At the ML-r2SCAN level, triclinic La9Sc12Sb3Rh32 in P1 shows an interband imaginary permittivity ε″ at 3 eV of 16.

According to ML-r2SCAN, monoclinic CaY10Fe2Ni in P21/m has an interband imaginary permittivity ε″ at 3 eV of 10.